Machine-learning estimates, not calculations

P4/mmm TaRu(110) on Pm-3m VTc(100) / ML-r2SCAN+rVV10 / W_sep 5.6 J m⁻²
Mo(110) on MnP-structured NiSi(210) / ML-r2SCAN+rVV10 (remark: this method has passed no lab check, and failed one on pairs that react) / W_sep 4 J m⁻²
P-62m TaN(11-20) on Fm-3m RbF(100) / ML-r2SCAN+rVV10 (remark: this method failed a lab check: work of separation) / W_sep 0.3 J m⁻²
P6₃22 Ni₃N(0001) on Cmcm ZrTe₅(010) / ML-r2SCAN+rVV10 / W_sep 1.5 J m⁻²
Fm-3m Rh₂P(110) on P31c Si₃N₄(10-10) / ML-r2SCAN+rVV10 (remark: this method failed a lab check: work of separation) / W_sep 2 J m⁻²
Fm-3m ThGe(100) on P-3m1 SrZn₂As₂(0001) / ML-r2SCAN+rVV10 (remark: this method failed a lab check: work of separation) / W_sep 1.2 J m⁻²
Fd-3m YIr₂(110) on Fd-3m La₂Zr₂O₇(110) / ML-r2SCAN+rVV10 (remark: this method failed a lab check: work of separation) / W_sep 1.2 J m⁻²
P-3m1 TiSe₂(0001) on Cmm2 V₂MoO₈(010) / ML-r2SCAN+rVV10 (remark: this method failed a lab check: work of separation) / W_sep 0.3 J m⁻²
Ibam Ba₂ZnBi₂(011) on I4/mmm Ba₂ZrO₄(110) / ML-r2SCAN+rVV10 / W_sep 0.7 J m⁻²
P4/nmm TaMoN(001) on Pnma SrCO₃(001) / ML-r2SCAN+rVV10 (remark: this method failed a lab check: work of separation) / W_sep 1 J m⁻²
Pm-3m TbZn(110) on I4/m Hf₅Te₄(110) / ML-r2SCAN+rVV10 / W_sep 1.6 J m⁻²
P63/mmc Ta4AlC3(0001) on P63/mmc Tm(0001) / ML-r2SCAN+rVV10 / W_sep 3.7 J m⁻²
Fm-3m Co2FeAl(110) on Fd-3m ZnGa2O4(110) / ML-r2SCAN+rVV10 (remark: this method failed a lab check: work of separation) / W_sep 1.8 J m⁻²
Im-3m V(110) on P-4m2 InGaSb₂(100) [zincblende (110)] / ML-r2SCAN+rVV10 (remark: this method failed a lab check: work of separation) / W_sep 2.4 J m⁻²
P-6m2 WN(10-10) on Fm-3m Co₂MnGa(100) / ML-r2SCAN+rVV10 / W_sep 3.8 J m⁻²
P-3m1 Ti2O(0001) on I-42d CuInSe2(103) / ML-r2SCAN+rVV10 (remark: this method failed a lab check: work of separation) / W_sep 3 J m⁻²
P2₁3 PtAl(111) on P6₃/mmc Nd(0001) / ML-r2SCAN+rVV10 / W_sep 3.3 J m⁻²
I4/mmm NbPd3(101) on P63/mmc V2AlC(0001) / ML-r2SCAN+rVV10 / W_sep 4.5 J m⁻²
Cmcm Pd₃S(001) on Pm-3m Sc₃InN(100) / ML-r2SCAN+rVV10 / W_sep 3.4 J m⁻²
Fm-3m ScS(100) on Pm-3m Mg₃NF₃(100) / ML-r2SCAN+rVV10 (remark: this method failed a lab check: work of separation) / W_sep 0.5 J m⁻²
Mo(110) on FeB-structured HfSi(210) / ML-r2SCAN+rVV10 (remark: this method has passed no lab check, and failed one on pairs that react) / W_sep 4.1 J m⁻²
P6₃mc MgTe(10-10) on Fm-3m PbSe(111) / ML-r2SCAN+rVV10 / W_sep 0.7 J m⁻²
Fm-3m Ac(100) on Cmc2₁ Ca₃Ti₂O₇(100) / ML-r2SCAN+rVV10 (remark: this method failed a lab check: work of separation) / W_sep 1.5 J m⁻²
P2₁/m HfTe₃(001) on Pnma SrHfO₃(001) / ML-r2SCAN+rVV10 (remark: this method failed a lab check: work of separation) / W_sep 0.4 J m⁻²
I4/mmm In(101) on Fm-3m PrN(100) / ML-r2SCAN+rVV10 (remark: this method failed a lab check: work of separation) / W_sep 0.9 J m⁻²
Pm-3n V₃Sn(110) on I4/mcm W₅Si₃(110) / ML-r2SCAN+rVV10 / W_sep 5.6 J m⁻²
Cd(0001) on litharge-structured PbO(001) / ML-r2SCAN+rVV10 (remark: this method failed a lab check: a work of adhesion's change between two substrates) / W_sep 0.4 J m⁻²
P-3m1 HfS₂(0001) on Fd-3m C(100) / ML-r2SCAN+rVV10 / W_sep 1.6 J m⁻²
Pm-3m TiIr₃(100) on R-3m NaErS₂(10-14) / ML-r2SCAN+rVV10 (remark: this method failed a lab check: work of separation) / W_sep 2 J m⁻²
R-3m Bi(0001) on Cmcm SrSn(010) / ML-r2SCAN+rVV10 / W_sep 0.6 J m⁻²
Pa-3 PtP2(100) on P4/nmm SrHCl(001) / ML-r2SCAN+rVV10 / W_sep 0.6 J m⁻²
P6/mmm YSi₂(11-20) on R-3m NiCl₂(0001) / ML-r2SCAN+rVV10 (remark: this method failed a lab check: work of separation) / W_sep 0.3 J m⁻²